Compound & Symmetry & Case & Theory & Remark & Result \\
\hline
Zn$_{0.25}$Mg$_{0.75}$S$_{0.4375}$Te$_{0.5625}$/Cd$_{0.1875}$Mg$_{0.8125}$Se$_{0.9375}$Te$_{0.0625}$ heterojunction on ZnTe(001) & - & - & ML-HSE06 + spin-orbit coupling & this method failed a lab check & valence band step from Cd$_{0.1875}$Mg$_{0.8125}$Se$_{0.9375}$Te$_{0.0625}$ to Zn$_{0.25}$Mg$_{0.75}$S$_{0.4375}$Te$_{0.5625}$ 0.54 eV \\
Mo alloyed with Mg (T = 900 K) & - & - & ML-DFT-r2SCAN & - & ΔG$_{seg}$ at grain boundaries -0.48 eV \\
film of ScAg on AlGaN$_2$(10$\bar{1}$0) & - & - & ML-DFT-r2SCAN & - & interface energy E$_{int}$ -1.54 J m⁻² \\
Tc(0001) [P6$_3$/mmc]/CaF$_2$(111) [Fm$\bar{3}$m] stack, fit 3 & - & - & ML-r2SCAN+rVV10 & this method failed a lab check & interface separation energy 0.57 J m⁻² \\
VS$_2$–1L GaS interface & - & - & ML-r2SCAN+rVV10 & - & work of separation without relaxation 0.26 J m⁻² \\
RbEu$_2$Cl$_6$ & No. 162 & - & ML-r2SCAN+rVV10 & - & estimated E$_{gap}$ 0.00 eV \\
Sc$_2$BeAl$_2$Pd$_2$Pt & No. 123 & - & ML-DFT-r2SCAN & - & shear modulus 45.1 GPa \\
Sr$_6$Pd$_2$Cu & No. 12 & - & ML-r2SCAN+rVV10 & - & bare plasma frequency ω$_{pl}$ 2.68 eV \\
PdAsSb & No. 198 & - & ML-DFT-r2SCAN & - & electron-phonon resistivity at 300 K 33.2 μΩ-cm \\
Y$_8$CoCr$_7$W$_8$O$_{48}$ & No. 1 & - & ML-r2SCAN+rVV10 & - & incompressibility 186 GPa \\
Ba$_2$CoO$_2$Br$_2$ & No. 139 & - & ML-r2SCAN+U+rVV10 & - & incompressibility 48.8 GPa \\
Al-Si-O glass (cation ratio Al:Si = 95:5) & - & - & ML-r2SCAN+rVV10 & a learned potential made the glass & Young's modulus (Y) 159 GPa \\
Bi-B-O glass (cation ratio Bi:B = 72:28) & - & - & ML-r2SCAN+rVV10 & a learned potential made the glass & Young's modulus (Y) 44.7 GPa \\
Fr$_2$SeF$_6$ & No. 164 & - & ML-DFT-HSE06 & - & estimated E$_{gap}$ 5.55 eV \\
VP4 on InP(001) & - & - & ML-DFT-r2SCAN & - & interface energy E$_{int}$ 1.06 J m⁻² \\
amorphous Si90Mo10 oxide & - & - & ML-r2SCAN+rVV10 & a learned potential made the glass & density (d) 2.49 g/cc \\
Ag(111)/SrMoO$_3$(110) & - & - & ML-r2SCAN+rVV10 & this method failed a lab check & work of interfacial separation per unit area 1.06 J m⁻² \\
TiSnS$_3$ & No. 62 & neutral tin monovacancy (VSn), Sn-rich & ML-r2SCAN+rVV10 & - & formation energy E$_f$ 2.13 eV \\
F-43m GaAs(110) on R-3m CuRhO2(10-14) & - & - & ML-r2SCAN+rVV10 with HSE06 band edges & - & valence band step from CuRhO$_2$ to GaAs 0.59 eV \\
Si$_{0.78125}$Ge$_{0.21875}$/Si$_{0.9375}$Ge$_{0.0625}$ heterojunction on In$_{0.625}$Ga$_{0.375}$P(110) & - & - & ML-HSE06 + spin-orbit coupling & this method failed a lab check & valence band step from Si$_{0.9375}$Ge$_{0.0625}$ to Si$_{0.78125}$Ge$_{0.21875}$ 0.09 eV \\
VCo2NiTe8Rh2 & R3m & Co and V on each other's sites, charge: 0 & ML-DFT-r2SCAN & - & antisite pair formation energy (nearby sites) 0.16 eV \\
ZrTa$_2$Nb$_7$FeCu & No. 160 & (11$\bar{2}$3) facet & ML-DFT-r2SCAN & - & work function φ 3.85 eV \\
MgSe/Zn0.25Cd0.75Se on InAs0.25P0.75(001) & - & - & ML-HSE06 + spin-orbit coupling & this method failed a lab check & valence band step from Zn$_{0.25}$Cd$_{0.75}$Se to MgSe -0.86 eV \\
Mg$_4$Zn$_2$Sb$_6$O$_{21}$ & No. 12 & - & ML-GW (G₀W₀@r2SCAN) & - & estimated E$_{gap}$ 4.37 eV \\